Values estimated by a neural network for materials that may not exist

Calculations on monoclinic Cs2ThBr2Cl4 (C2/m) with ML-r2SCAN+rVV10 yield a hole mass of 3 m_e. Calculations on Lu4Be3O9 (P21/c) with ML-r2SCAN meta-GGA yield a hole mass of 5 m_e. Calculations on C11H11ClO2Y (P-1) with ML-r2SCAN+rVV10 yield a hole mass of 8 m_e. With an ML model of a calculation of effective masses (r2SCAN on HSE06's structure, without spin-orbit coupling), we obtain for K2LaTe5O11N (P21/m) a mean hole mass of 3.0 mₑ. Calculations on monoclinic Li5AgS3 (C2/c) with ML-r2SCAN meta-GGA yield a hole mass of 1.0 m_e. With ML-r2SCAN meta-GGA, we obtain for InSiPSe (P63mc) a hole mass of 0.4 m_e. With ML-r2SCAN+U, we obtain for BaCo2V2O8 (P-1) a hole mass of 8 m_e. Calculations on orthorhombic Ti7Ge3O20 (Cmmm) with ML-r2SCAN meta-GGA yield a hole mass of 1.9 m_e. With ML-r2SCAN+rVV10, we obtain for monoclinic ZrGe2F8 (C2/m) a hole mass of 2.6 m_e. With ML-r2SCAN meta-GGA, we obtain for rhombohedral NaSbN2 (R-3m) a hole mass of 1.4 m_e. With ML-r2SCAN meta-GGA, we obtain for Ta2Nb3Cu5F35 (R32) a hole mass of 30 m_e. With ML-r2SCAN+rVV10, we obtain for orthorhombic LiScUSe4 (Imma) a hole mass of 2.7 m_e. Calculations on monoclinic C16H18BrNO2 (P21) with ML-r2SCAN+rVV10 yield a hole mass of 10 m_e. Calculations on monoclinic Mg2Cd2Te3Se (C2) with ML-r2SCAN+rVV10 yield a hole mass of 0.8 m_e. Calculations on monoclinic Ag3PdBr7 (Cm) with ML-r2SCAN+rVV10 yield a hole mass of 1.9 m_e. With ML-r2SCAN meta-GGA, we obtain for monoclinic LiCa4YMg2S8 (C2/m) a hole mass of 1.2 m_e.